{"compound": "rhombohedral Ca2Al5Si5", "space_group": "#166", "method": "ML-r²SCAN", "plasma frequency ωp [eV]": 3.34}
{"compound": "cubic HfZrSc6Cd5Pt2", "space_group": "#221", "method": "ML-r²SCAN", "plasma frequency ωp [eV]": 2.74}